amorphous As65Al35 oxynitride with 32% N was studied in ML-r2SCAN (remark: a learned potential made the glass), where its predicted band gap including tail states equals 2.66 eV.